{"formula": "orthorhombic Sc3TmO6", "sg": "Pnma", "case": "(111) facet", "xc": "ML-DFT-r2SCAN", "specific surface energy [J m-2]": 1.46}
{"formula": "orthorhombic CoLaB4", "sg": "Pbam", "case": "(110) facet", "xc": "ML-DFT-PBEsol", "specific surface energy [J m-2]": 1.87}